Estimates for ideal, clean interfaces

Ru₅Si₃(100) on an YbPd(111) substrate / ML-r2SCAN+rVV10 / separation work: 3.4 J m⁻²
ThTe(100) on a CoSn₂(110) substrate / ML-r2SCAN+rVV10 / separation work: 3.31 J m⁻²
Mo₂C(111) on an Au(100) substrate / ML-r2SCAN+rVV10 / separation work: 3.25 J m⁻²
Pm-3m YPt3(100) on Cmc21 BaZnF4(010) / ML-r2SCAN+rVV10 (remark: this method failed a lab check: work of separation) / separation work: 0.74 J m⁻²